Machine-learning estimates, not calculations

At the ML-estimated r2SCAN+rVV10 level, tetragonal Mn2Au(110) on rhombohedral nickel subsulfide (10-11) shows an interface separation energy of 1.93 J/m².

According to ML-estimated r2SCAN+rVV10, hexagonal Hf3Al3C5(0001) on cubic LaPt2(100) has an interface separation energy of 3.18 J/m².

At the ML-estimated r2SCAN+rVV10 level, R-3m RbHoO2(10-11) on P-3m1 La2O3(0001) shows an interface separation energy of 0.82 J/m².

According to ML-estimated r2SCAN+rVV10, rhombohedral PdCoO2(01-12) on orthorhombic hafnium monosilicide (001) has an interface separation energy of 2.5 J/m².

According to ML-estimated r2SCAN+rVV10, monoclinic lithium orthotantalate (001) on tetragonal lanthanum oxyfluoride (100) has an interface separation energy of 1.43 J/m².

At the ML-estimated r2SCAN+rVV10 level, Fm-3m LiCl(100) on I41/a SrMoO4(001) shows an interface separation energy of 0.37 J/m².

At the ML-estimated r2SCAN+rVV10 level, cubic BaMoO3(100) on 3C-Ag(111) shows an interface separation energy of 1.28 J/m².

According to ML-estimated r2SCAN+rVV10, orthorhombic iridium monosilicide (011) on cubic YbHg(110) has an interface separation energy of 2.58 J/m².